HgCuGd [P4/nmm, No. 129] by ML-r2SCAN → B/G ratio 3.3
BaPdSe2O6 [C2/c, No. 15] by ML-r²SCAN shifted to the HSE06 gap → Vd 27
Ag4OF3 [C2/m, No. 12] by ML-r2SCAN → real part of the dielectric function at 633 nm 4
RhUSi [Pnma, No. 62] by ML-r2SCAN → ΘD 285 K